{"formula": "Sn₄Sr₁₀Zn₆Zr₅", "sg": "P4/mbm", "xc": "ML-r²SCAN", "remark": "probably metallic, and in good metals electrons carry most of the heat", "minimum lattice thermal conductivity [W m⁻¹ K⁻¹]": 0.48}